Estimates, from a fitted model

For each compound: ML-estimated bandgap [electron-volts]; ML-estimated modulus of elasticity [GPa]; ML-estimated Debye characteristic temperature [K]; ML-estimated formation enthalpy [eV per atom]
Al0.95Ga0.05As0.8Sb0.2: 1.77, 95, 360, -0.50
Si66Sm: 0.87, 135, 570, -0.03
Cu2CdGeS2.5Se1.5 (space group Pmn21, #31): 1.75, 70, 260, -0.47
Ca1.92Sr0.08MgP2: 2.13, 84, 400, -1.2
Ga2Li2S6Si: 4.07, 56, 330, -1.1
CuInLuSe3: 1.49, 56, 190, -1.1
CsPbBr1.9Cl1.1: 2.52, 20.6, 130, -1.5
AuBaBr5O15: 2.71, 29.1, 200, -0.34
Cl9Rb3Sb2: 2.80, 19.4, 170, -1.5
Ge0.7Si0.3O2: 5.87, 89, 440, -2.3
SmTl(SbO4)2: 2.81, 152, 370, -2.0
NbFe0.8Co0.2O4: 1.89, 193, 530, -2.4
P6Sr: 1.70, 49.8, 290, -0.43
MgBe3SnP4: 1.12, 127, 490, -0.41
Lu0.23Nd0.77VO4: 3.55, 123, 400, -3.1
KCu2BiSe3: 0.90, 38.7, 180, -0.54